Learned estimates of DFT results for real and hypothetical materials.

When As3FeO12SrTi (R3c) is calculated with ML-r2SCAN+U (remark: without LO-TO splitting), the top zone-centre optical mode is 999 cm⁻¹.

We ran ML-r2SCAN+rVV10 on K8I3Br4Cl (R-3m) (remark: without LO-TO splitting) and found that its top zone-centre optical mode is 156 cm⁻¹.

When Li4MnO12W3 (P1) is calculated with ML-r2SCAN+U (remark: without LO-TO splitting), the top zone-centre optical mode is 919 cm⁻¹.

When Na3NbS4 (P-43m) is calculated with ML-r2SCAN+rVV10 (remark: without LO-TO splitting), the top zone-centre optical mode is 419 cm⁻¹.

We ran ML-HSE06 on Tb2FeInO6 (P21/c) (remark: without LO-TO splitting) and found that its top zone-centre optical mode is 655 cm⁻¹.

We ran ML-r2SCAN+rVV10 on AgAsHg2MgSe4 (P-1) (remark: without LO-TO splitting) and found that its top zone-centre optical mode is 289 cm⁻¹.

When AgCaMgN3Si (C2/m) is calculated with ML-r²SCAN (remark: without LO-TO splitting), the top zone-centre optical mode is 918 cm⁻¹.

We ran ML-r2SCAN+U on Ce2Pb4C3Se2O11 (P-1) (remark: without LO-TO splitting) and found that its top zone-centre optical mode is 1673 cm⁻¹.

We ran ML-r2SCAN+rVV10 on As2CdRb5 (P63/mmc) (remark: without LO-TO splitting) and found that its top zone-centre optical mode is 209 cm⁻¹.

When In3O15S2Y3 (I4/mmm) is calculated with ML-HSE06 (remark: without LO-TO splitting), the top zone-centre optical mode is 1096 cm⁻¹.

We ran ML-HSE06 on AgZn2InSe4 (I-4) (remark: without LO-TO splitting) and found that its top zone-centre optical mode is 227 cm⁻¹.

When Al4SiGe5O18 (P-1) is calculated with ML-r²SCAN (remark: without LO-TO splitting), the top zone-centre optical mode is 932 cm⁻¹.

When Au6Ca2CuO4Se8 (Cm) is calculated with ML-B3LYP (remark: without LO-TO splitting), the top zone-centre optical mode is 663 cm⁻¹.

When Ac3BiO4Se3 (Amm2) is calculated with ML-r²SCAN (remark: without LO-TO splitting), the top zone-centre optical mode is 455 cm⁻¹.

We ran ML-r²SCAN on Li4Nb3Ag3O11 (R-3) (remark: without LO-TO splitting) and found that its top zone-centre optical mode is 784 cm⁻¹.

When InSe3Y (R3m) is calculated with ML-r2SCAN+rVV10 (remark: without LO-TO splitting), the top zone-centre optical mode is 241 cm⁻¹.